# Output of a DFT surrogate for materials that may not exist (not calculations)

We ran ML-r²SCAN on trigonal CuIr$_{2}$B (P$\bar{3}$m1) and found that its interband ε2 (0.75 eV) is 37.2.